Surrogate-model predictions

La2O3 [P-3m1], diffusing Pd interstitials with charge 0, hexagonal by estimated HSE06 -> diffusion barrier 0.6 eV
Y3Al5O12, interstitial Br, q = +1, garnet by ML-r2SCAN -> long-range migration barrier 1.09 eV